Estimated by a model fitted to DFT

Compound	Method	Remark	Work of separation [J/m²]
NdTe(100)/GaP(110)	ML-predicted r2SCAN+rVV10	this method failed a lab check: work of separation	0.86
LaCd(110)/ScSi(010)	ML-predicted r2SCAN+rVV10	-	1.72